Estimates, from a fitted model

# ML-estimated volume per atom [Å³]; ML-estimated bulk modulus B [GPa]; ML-estimated coefficient of thermal conductivity [W/(m K)]; ML-estimated highest zone-centre phonon frequency [cm⁻¹]
Cs2Cd0.4Hg5.6S7 28 37 0.465 336
Ga0.05Al0.95 16.9 77 139 326
Sb2Te3H6OF14 (space group Cmc21) 14.6 16 0.77 1840
H2C3Se2O4F6 13.6 11 1.31 2560
CeFe2B6 9.3 210 14.5 930
Pr11In6Sb4 30 58 5.1 166
Rb3Ga2As3 31 24 1.55 262
Cs2VO2F3 20 22 0.96 976
Cs3DyAu3C12S12I 25 16 1.07 1534
Ag4ReO2Cl2 18.2 49 0.53 624
Cs3Sm3Al3Ag2F19 16.2 51 0.98 620
Ag2H5C2MoO6N 11.1 28 0.88 2846
Na2ZnH2C4N4O 13.9 19 1.35 2880
Rb3Sb2H9 20 10 1.53 1805
K2BaP2O7 15.6 42 1.35 1112
P0.6C5AuN0.4H5OCl 12.8 12 1.60 3508